Calculated results with some random noise added

| Compound | Space group | System | Theory | Remark | Result |
|---|---|---|---|---|---|
| theta-Al2O3 | No. 12 | (N_O + V_O) complex | approximate HSE | a lower state of N_O–v_O(+2) may be missing | transition level ε(2+/+) measured down from the CBM 4.86 eV |
| beta-Ga2O3 | - | (S_O + S_O) complex | approximate HSE | S_O–S_O(+4) may not be converged; the host may rearrange around S_O–S_O(+4) | transition level ε(4+/2+) measured down from the CBM 3.84 eV |
| cubic Y2O3 | - | (Al_Y + F_O) complex | approximate HSE | - | transition level ε(2+/+) measured down from the CBM 5.23 eV |
| monoclinic ZrO2 | P21/c | F on O's site next to La on Zr's site | approximate HSE | at or just beyond a band edge in HSE06 | transition level ε(0/2-) measured down from the CBM 0.05 eV |
| baddeleyite-type HfO2 | - | (F_i + H_i) complex | approximate HSE | F_i–H_i can rearrange into a lower defect | transition level ε(+/0) measured down from the CBM 5.16 eV |
| tetragonal HfSiO4 | No. 141 | (P_Si + V_Si) complex | approximate HSE | P_Si–v_Si(-3) may not be converged; P_Si–v_Si(-5) has rearranged away from the named sites; P_Si–v_Si(-5) may not be converged; P_Si–v_Si can rearrange into a lower defect | transition level ε(3-/5-) measured down from the CBM 0.83 eV |
| monoclinic ordered Hf0.5Zr0.5O2 | No. 7 | (Al_Zr + Ta_Hf) complex, alloy with ordered site occupancy | approximate HSE | - | transition level ε(-/2-) measured down from the CBM 0.12 eV |
| A-La2O3 | - | (Al_La + F_O) complex | approximate HSE | - | transition level ε(+/0) measured down from the CBM 0.97 eV |